ML-r²SCAN+U+rVV10 predicts that C3H9Cl3VN2S2 (Pca21) has an estimated bandgap of 2.0 eV.

ML-DFT-r2SCAN predicts that Sn₃PbTl₄ (P3m1) has an intrinsic resistivity at 300 K of 70 μΩ·cm.

ML-DFT-r2SCAN gives NbRb₆Te₃PO₁₇ (P1) an E_form of -1.9 eV atom⁻¹.

ML-r²SCAN+rVV10 with HSE06 band edges gives Rh(001)/antifluorite-type Li₂O(110) a Schottky barrier height for electrons of 3.7 eV.

ML-DFT-r2SCAN gives ScMgNH₂ (P3m1) a conduction-band effective mass of 0.7 mₑ.

ML-DFT-HSE06 gives Zr on the Sn site in ZrSn₃O₈ (P1) (remark: further charges may be stable) a (0/1−) charge transition level above the VBM of 4.2 eV.

ML-DFT-r2SCAN predicts that CuAl in contact with H-terminated diamond(001) has a specific interface energy γ_i of 1.6 J/m².

ML-r²SCAN+U predicts that Cr₂FeSeS₃ (Cm) (remark: without LO-TO splitting) has a top zone-centre optical mode of 361 1/cm.

ML-DFT-r2SCAN predicts that the (130) surface of Sc2Ge5 (Cmmm) has a work function of 4.2 eV.

ML-r²SCAN+rVV10 gives La24Sn3Sb20Pb (I41/amd) an estimated bandgap of 0.0 eV.

ML-r²SCAN+rVV10 predicts that the 1L-MoSSe (S side down)/PdBi₂ interface has a W_ad (unrelaxed) of 0.4 J/m².

ML-r²SCAN+rVV10 predicts that tetragonal TbVO₄(110) on top of cubic Li₂O(111) (remark: this method failed a lab check) has a work of interfacial separation of 0.6 J/m².

ML-DFT-r2SCAN predicts that Y₅B₉O₂₁ (P2/c) has an E_form of -3.1 eV atom⁻¹.

ML-DFT-r2SCAN gives HgTiAsPO₈ (C2/m) a hole effective mass m_h* of 2.9 mₑ.

ML-r²SCAN+rVV10 predicts that the (301) surface of Ac6Cr2Ag3Se4S5 (Pnma) has a specific surface energy of 0.9 J/m².

ML-r²SCAN+rVV10 gives P63/mmc TaS2(0001) on F-43m GaN(110), fit 2 (remark: this method failed a lab check) a work of interfacial separation of 0.5 J/m².